Estimates for ideal, clean interfaces

SrAu2O4(110) grown on AlAs(110) | ML-predicted r2SCAN+rVV10 | work of separation (WoS): 2.52 J/m2
SiO2(100) (P41212) grown on GeAsSe(001) | ML-predicted r2SCAN+rVV10 | work of separation (WoS): 0.14 J/m2
LuPd(110) grown on ScAlN2(100) [wurtzite (11-20)] | ML-predicted r2SCAN+rVV10 (remark: this method failed a lab check: work of separation) | work of separation (WoS): 1.99 J/m2
MgAg(100) grown on InGaO3(10-12) | ML-predicted r2SCAN+rVV10 (remark: this method failed a lab check: work of separation) | work of separation (WoS): 2.64 J/m2